Surrogate-model predictions

formula & method & remark & work of separation [J/m²] \\
\hline
Pm$\bar{3}$m ZrIr$_3$(100)/Im$\bar{3}$m Fe(110) interface & ML-estimated r2SCAN+rVV10 & - & 5.05 \\
tetragonal Ti5Si4(101)/cubic rubidium hexachloroplatinate (100) & ML-estimated r2SCAN+rVV10 & this method failed a lab check: work of separation & 0.75 \\
I4/mmm Pt$_2$Si(112)/Pnma Bi$_2$S$_3$(100) interface & ML-estimated r2SCAN+rVV10 & this method failed a lab check: work of separation & 0.9 \\
I4/mmm Ca$_4$Bi$_2$O(001)/P6$_3$/mmc InGaO$_3$(10$\bar{1}$2) interface & ML-estimated r2SCAN+rVV10 & - & 1.2 \\
Ia-3 In2O3(110) on P42/nmc ZrO2(100) & ML-estimated r2SCAN+rVV10 & - & 2.76 \\
Pm$\bar{3}$m TiIr$_3$(111)/Fm$\bar{3}$m RbF(100) interface & ML-estimated r2SCAN+rVV10 & this method failed a lab check: work of separation & 0.6 \\
P6/mmm YCu$_5$(10$\bar{1}$0)/Cmcm ScSi(111) interface & ML-estimated r2SCAN+rVV10 & - & 2.6 \\
Pmmn Ag$_3$Sn(021)/P6/mmm ZrB$_2$(10$\bar{1}$1) interface & ML-estimated r2SCAN+rVV10 & - & 2.08 \\
P$\bar{3}$1m Ta$_2$N(10$\bar{1}$0)/P2$_1$2$_1$2 Pd$_7$Se$_4$(100) interface & ML-estimated r2SCAN+rVV10 & - & 3.58 \\
molybdenum disilicide-type WSi$_2$(110)–CuPd(110) interface & ML-estimated r2SCAN+rVV10 & this method has passed no lab check, and failed one on pairs that react & 3.88 \\
I4/m Ga$_2$Te$_5$(100)/R$\bar{3}$m RbTmS$_2$(0001) interface & ML-estimated r2SCAN+rVV10 & - & 0.34 \\
Pm$\bar{3}$m YAg(110)/Fm$\bar{3}$m Cu(110) interface & ML-estimated r2SCAN+rVV10 & - & 3.16 \\
P$\bar{3}$1m CdAs$_2$O$_6$(10$\bar{1}$0)/P2$_1$2$_1$2$_1$ ZnO$_2$H$_2$(101) interface & ML-estimated r2SCAN+rVV10 & - & 0.97 \\
P63/mmc NbSe2(0001) on Fm-3m Na2Te(111) & ML-estimated r2SCAN+rVV10 & this method failed a lab check: work of separation & 0.37 \\
Pmn2$_1$ WTe$_2$(001)/Fm$\bar{3}$m PbSe(100) interface & ML-estimated r2SCAN+rVV10 & this method failed a lab check: work of separation & 0.33 \\
Al-terminated 312 MAX-type Ti$_3$AlC$_2$(0001)–Zn(0001) interface & ML-estimated r2SCAN+rVV10 & this method has passed no lab check, and failed one on pairs that react & 1.79 \\
Fd$\bar{3}$m LiGa(111)/P2$_1$/c MoO$_2$(10$\bar{1}$) interface & ML-estimated r2SCAN+rVV10 & - & 1.45 \\
Fd$\bar{3}$m TiW(111) [bcc (111)]/P6$_3$/mmc NbSe$_2$(0001) interface & ML-estimated r2SCAN+rVV10 & - & 2.79 \\
R$\bar{3}$c Zr$_3$O(10$\bar{1}$1)/Fd$\bar{3}$m ZrW$_2$(100) interface & ML-estimated r2SCAN+rVV10 & - & 4.49 \\
P4132 Ta3Al2C(100) on Fm-3m PbSe(100) & ML-estimated r2SCAN+rVV10 & this method failed a lab check: work of separation & 1.75 \\
I4$_1$md NbP(103)/P$\bar{3}$m1 PtSe$_2$(0001) interface & ML-estimated r2SCAN+rVV10 & - & 0.59 \\
P63/mmc Ti(0001) on F-43m SiC(110) & ML-estimated r2SCAN+rVV10 & this method failed a lab check: work of separation & 5.04 \\
Im$\bar{3}$m Nb(110)/I4/mmm MoSi$_2$(001) interface & ML-estimated r2SCAN+rVV10 & - & 4.49 \\
Fm$\bar{3}$m Rh(111)/I4/mcm Zr$_2$Ni(101) interface & ML-estimated r2SCAN+rVV10 & - & 5.13 \\
Fm$\bar{3}$m BaTe(100)/P4$_3$2$_1$2 Y$_2$Ge$_2$O$_7$(001) interface & ML-estimated r2SCAN+rVV10 & - & 0.85 \\
I4/mcm Zr$_2$Ni(101)/R$\bar{3}$m RbHoSe$_2$(10$\bar{1}$1) interface & ML-estimated r2SCAN+rVV10 & this method failed a lab check: work of separation & 1.24 \\
Pm-3m HoHg(110) on P-3c1 Mg4Nb2O9(0001) & ML-estimated r2SCAN+rVV10 & this method failed a lab check: work of separation & 1.55 \\
Pnnm CaBr$_2$(010)/F$\bar{4}$3m BP(100) interface & ML-estimated r2SCAN+rVV10 & - & 0.35 \\
P6/mmm YSi$_2$(11$\bar{2}$0)/P6$_3$mc CdS(10$\bar{1}$0) interface & ML-estimated r2SCAN+rVV10 & this method failed a lab check: work of separation & 0.93 \\
F$\bar{4}$3m NbRuSb(110)/I4$_1$/amd ScVO$_4$(100) interface & ML-estimated r2SCAN+rVV10 & - & 1.54 \\
P63/mmc BN(0001) on Fm-3m PbTe(100) & ML-estimated r2SCAN+rVV10 & - & 0.31 \\
C2/m TaTe$_2$(20$\bar{1}$)/Pnma BiCuS$_2$(001) interface & ML-estimated r2SCAN+rVV10 & this method failed a lab check: work of separation & 0.43 \\